C11F13Cl2N3OPd (P-1, triclinic)
functional: ML-HSE06 hybrid DFT
estimated direct band gap: 3.62 eV

LiBa3Bi2O9 (Cm)
functional: ML-r2SCAN shifted to the HSE06 gap
optical absorption coefficient for vertical transitions at a wavelength of 589 nm: 3.3 per μm

Co7TaTiHf5CaSb7As (R3m, rhombohedral)
functional: ML-r2SCAN+rVV10
phonon contribution to the Helmholtz free energy (T = 50 K): 31.4 meV/atom

C14H7F4NS (P-1)
functional: ML-r2SCAN+rVV10 shifted to the HSE06 gap
optical anisotropy Δn (589 nm): 0.68

Sc2CoS4 (Cm, monoclinic)
functional: ML-r2SCAN meta-GGA
VB1–VB2 splitting in the spin channel of the VBM: 0.113 eV

C15 Laves phase Rh2Ba
functional: ML-r2SCAN meta-GGA
phonon contribution to the Helmholtz free energy (T = 50 K): 17.5 meV/atom

Li6InGa (Pmm2)
functional: ML-r2SCAN meta-GGA
negative of the ratio of the real to the imaginary part of the permittivity at 633 nm: 1.75

CrSb3P6Se24 (R3, rhombohedral)
functional: ML-r2SCAN+U
n-type DOS effective mass: 0.74 mₑ

amorphous 47.7SnO2-16.6Ga2O3-15.9In2O3-19.9MgO (mol%)
functional: ML-r2SCAN+rVV10
remark: a learned potential made the glass
average cation coordination: 5.40

ZnFe6P4 (Amm2, orthorhombic)
functional: ML-r2SCAN meta-GGA
log-log slope of magnetic moment versus volume: 2.03

Hf3GeO8 (P-43m), (100) surface, from the bulk band edges
functional: ML-HSE06 hybrid DFT
electron affinity χ: 2.69 eV

AcH2 (110) [Fm-3m] grown on MgO (100) [Fm-3m]
functional: ML-r2SCAN+rVV10
interface dipole: 0.06 eV